Estimates for ideal, clean interfaces

## cubic Cu<sub>3</sub>VS<sub>4</sub>(100)/tetragonal SrWO<sub>4</sub>(001) stack
ML-estimated r2SCAN+rVV10 results
interfacial work of separation: 0.76 J m-2

## cubic YH<sub>2</sub>(110)/orthorhombic RuAs<sub>2</sub>(001) stack
ML-estimated r2SCAN+rVV10 results
remark: this method failed a lab check: work of separation
interfacial work of separation: 2.72 J m-2

## face-centered cubic Au(111)/antifluorite Na<sub>2</sub>O(110) stack
ML-estimated r2SCAN+rVV10 results
remark: this method failed a lab check: work of separation
interfacial work of separation: 1 J m-2

## face-centered cubic Pd(110)/orthorhombic Nb<sub>5</sub>B<sub>6</sub>(010) stack
ML-estimated r2SCAN+rVV10 results
interfacial work of separation: 4.98 J m-2

## trigonal MgBr<sub>2</sub>(0001)/m-LaVO<sub>4</sub>(010) stack
ML-estimated r2SCAN+rVV10 results
interfacial work of separation: 0.19 J m-2

## cubic TaN(100)/rhombohedral KBrO<sub>3</sub>(11-20) stack
ML-estimated r2SCAN+rVV10 results
remark: this method failed a lab check: work of separation
interfacial work of separation: 3.92 J m-2

## cubic FeRh(111)/rutile-type IrO<sub>2</sub>(100) stack
ML-estimated r2SCAN+rVV10 results
interfacial work of separation: 4.1 J m-2

## cubic VN(100)/tetragonal Ba<sub>2</sub>PbO<sub>4</sub>(001) stack
ML-estimated r2SCAN+rVV10 results
remark: this method failed a lab check: work of separation
interfacial work of separation: 1.33 J m-2

## Fm-3m TaC(100) on I41md NbAs(103)
ML-estimated r2SCAN+rVV10 results
interfacial work of separation: 1.34 J m-2

## Pd(111) on TiSi-ended Ti5Si3(10−11) (Mn5Si3 structure)
ML-estimated r2SCAN+rVV10 results
remark: this method has passed no lab check, and failed one on pairs that react
interfacial work of separation: 4.54 J m-2

## Fm-3m TbN(100) on P4/nmm WO3(001)
ML-estimated r2SCAN+rVV10 results
interfacial work of separation: 1 J m-2

## tetragonal NbP(103)/L12 TmIn<sub>3</sub>(100) stack
ML-estimated r2SCAN+rVV10 results
interfacial work of separation: 2.15 J m-2

## MgCu2-type YNi<sub>2</sub>(110)/monoclinic ZrTe<sub>3</sub>(001) stack
ML-estimated r2SCAN+rVV10 results
interfacial work of separation: 2.08 J m-2

## P63/mmc ScTe(10-13) on Pm-3m FeCo(110)
ML-estimated r2SCAN+rVV10 results
interfacial work of separation: 2.68 J m-2

## orthorhombic PtGe(001)/cubic LaSe(100) stack
ML-estimated r2SCAN+rVV10 results
interfacial work of separation: 1.73 J m-2

## Os(0001) bonded to molybdenum disilicide-type WSi<sub>2</sub>(101)
ML-estimated r2SCAN+rVV10 results
remark: this method has passed no lab check, and failed one on pairs that react
interfacial work of separation: 4.71 J m-2

## monoclinic MgV<sub>2</sub>O<sub>6</sub>(10-1)/monoclinic In<sub>2</sub>Ge<sub>2</sub>O<sub>7</sub>(010) stack
ML-estimated r2SCAN+rVV10 results
interfacial work of separation: 0.8 J m-2

## Ba(110) on HfO2(100) (polar orthorhombic hafnia structure)
ML-estimated r2SCAN+rVV10 results
remark: this method failed a lab check: a work of adhesion's change between two substrates
interfacial work of separation: 1.3 J m-2

## rhombohedral Zr<sub>3</sub>O(10-11)/cubic RuS<sub>2</sub>(100) stack
ML-estimated r2SCAN+rVV10 results
remark: this method failed a lab check: work of separation
interfacial work of separation: 3.96 J m-2

## Pm-3m YAg(110) on Cmc21 Si2N2O(110)
ML-estimated r2SCAN+rVV10 results
remark: this method failed a lab check: work of separation
interfacial work of separation: 2.45 J m-2

## hexagonal Zr<sub>3</sub>Al<sub>3</sub>C<sub>5</sub>(0001)/cubic Co<sub>2</sub>MnGa(110) stack
ML-estimated r2SCAN+rVV10 results
interfacial work of separation: 3.34 J m-2

## Pnma Nb2C(100) on P63/mmc Zr(10-10)
ML-estimated r2SCAN+rVV10 results
interfacial work of separation: 5.15 J m-2

## t-ZrO<sub>2</sub>(101)/cubic Rb<sub>2</sub>PbCl<sub>6</sub>(111) stack
ML-estimated r2SCAN+rVV10 results
interfacial work of separation: 0.49 J m-2

## orthorhombic NiGe(001)/tetragonal SrCu<sub>2</sub>O<sub>2</sub>(100) stack
ML-estimated r2SCAN+rVV10 results
remark: this method failed a lab check: work of separation
interfacial work of separation: 1.58 J m-2

## AlB2-type YbSi<sub>2</sub>(10-11)/tetragonal ZnSiAs<sub>2</sub>(110) stack
ML-estimated r2SCAN+rVV10 results
remark: this method failed a lab check: work of separation
interfacial work of separation: 1.31 J m-2

## Cu3Au(111) on TiAl-ended Ti3AlC(111) (antiperovskite structure)
ML-estimated r2SCAN+rVV10 results
remark: this method has passed no lab check, and failed one on pairs that react
interfacial work of separation: 3.59 J m-2

## rutile-type RuO<sub>2</sub>(101)/trigonal CaCd<sub>2</sub>P<sub>2</sub>(0001) stack
ML-estimated r2SCAN+rVV10 results
remark: this method failed a lab check: work of separation
interfacial work of separation: 0.78 J m-2

## rhombohedral RbLuO<sub>2</sub>(10-14)/rhombohedral KLaS<sub>2</sub>(10-11) stack
ML-estimated r2SCAN+rVV10 results
interfacial work of separation: 0.49 J m-2

## hexagonal C(0001)/hexagonal Re(0001) stack
ML-estimated r2SCAN+rVV10 results
interfacial work of separation: 0.73 J m-2

## Zn(0001) bonded to spinel-type ZnGa<sub>2</sub>O<sub>4</sub>(001)
ML-estimated r2SCAN+rVV10 results
remark: this method failed a lab check: a work of adhesion's change between two substrates
interfacial work of separation: 1.07 J m-2

## B2 NdCd(111)/β-Ta<sub>2</sub>N(11-2-1) stack
ML-estimated r2SCAN+rVV10 results
interfacial work of separation: 2.77 J m-2

## F-43m ZnSe(110) on Fd-3m ZnAl2O4(100)
ML-estimated r2SCAN+rVV10 results
interfacial work of separation: 1.78 J m-2